At the ML-r2SCAN+rVV10 level, amorphous As21Ge49Te30 (remark: a learned potential made the glass) shows a formation energy of 0.10 eV/atom.
At the ML-HSE06 level, amorphous Si0.94Mg0.06O1.72N0.15 (remark: a learned potential made the glass) shows an estimated gap with tail states of 5.25 eV.
At the ML-HSE06 level, an iridium-site vacancy (V_Ir) in CsMnIrH6 [P4/nmm] (remark: further charges may be stable) shows a transition level above valence band (0/-1) of 2.45 eV.
According to ML-r²SCAN, the (100) Mg2TaN3 surface [Cmc21] has an ionization potential of 4.89 eV.
At the ML-r2SCAN with HSE06 band edges level, sulfur replacing phosphorus (S_P) in BP [P63mc] (in the growth that favours it most) (remark: further charges may be stable) shows a formation energy with Fermi level in mid gap of 1.51 eV.
According to ML-r2SCAN with HSE06 band edges, interstitial sulfur (S_i) in Al2S3 [Cc] (in the growth that favours it most) (remark: further charges may be stable) has a formation energy with Fermi level in mid gap of 1.37 eV.
According to ML-RPBE, the (100) Pt5ZnAl6 surface [Immm] has an adsorption energy of H by RPBE of -0.12 eV.
At the ML-HSE06 level, CrPdF5 [C2/c] shows an electronic permittivity of 3.01.
According to ML-r2SCAN+U and HSE06, MnTiSnO6 [P42nm] has an electronic permittivity of 5.84.
According to ML-r²SCAN, Rh2YSr6 [C2/m] has a plasma frequency of 2.28 eV.
According to ML-r2SCAN+rVV10, Na3TcBr7 [Cm] (temperature: 300) has a mean lattice thermal conductivity with one isotope of each element at 300 K by the Boltzmann equation in r2SCAN of 0.49 W/(m K).
According to ML-r2SCAN+rVV10 with HSE06 band edges, Pt(111) on LiYF4(101) (scheelite structure) has an electron barrier of 5.36 eV.
At the ML-HSE06 + SOC level, the InxGa1−xP (x = 0.6875)/AlxGa1−xSb (x = 0.4375) heterojunction, strained to In0.5625Ga0.4375As (110) (remark: this method failed a lab check) shows an electron barrier from the first layer into the second of 0.55 eV.
According to ML-r²SCAN, the (21-1) Y2Al8O15 surface [P-1] (from the bulk band edges) has an ionization potential of 7.16 eV.
At the ML-HSE06 + SOC level, the InxAl1−xN (x = 0.1875)/In0.125Al0.75Ga0.125N heterojunction, strained to GaN (0001) (remark: this method failed a lab check) shows an electron barrier from the first layer into the second of 0.17 eV.
According to ML-r2SCAN+rVV10, GeSe(100) with a GdSb(100) overlayer (remark: this method failed a lab check) has a work of separation of 0.62 J/m².
At the ML-r²SCAN level, Ba2Gd2Mn6B6Br [P4/nmm] shows an estimated band gap of 0.00 eV.
At the ML-r²SCAN level, K2Ba4Se2O9 [P-1] shows a mean electron mass of 1.95 electron masses.
At the ML-r2SCAN+rVV10 level, amorphous Zn31Nb30Se39 (at.%) (remark: a learned potential made the glass) shows a formation energy of -0.44 eV/atom.
According to ML-r2SCAN+rVV10, BaMg2P2 [I4/mmm] (at 300 K) has an isotopically pure lattice thermal conductivity of 4.2 W/(m K).
At the ML-HSE06 on a learned potential's paths level, diffusion of interstitial iridium in IrWO4 [I41/a] (ion charge: 2, path: the easiest) shows a migration barrier of 1.42 eV.
At the ML-r²SCAN level, a neutral iron-site vacancy (V_Fe) in Ti7MoFe8 [P4/mmm] (Fe-rich) shows a defect formation energy of 1.38 eV.
At the ML-r2SCAN with HSE06 band edges level, the NiSb2–Ge(111) interface (remark: this method failed a lab check) shows an electron barrier of 0.69 eV.
According to ML-r²SCAN, SrIr3B2 [P6/mmm] has a resistivity at 300 K of 14.6 μΩ cm.